{"formula": "BaSiB2Se6", "sg": "P1", "xc": "ML-r2SCAN", "hole effective mass [m_e]": 1.4}
{"formula": "C8H10S3Cu2NO2", "sg": "No. 2", "xc": "ML-r2SCAN+rVV10", "hole effective mass [m_e]": 8}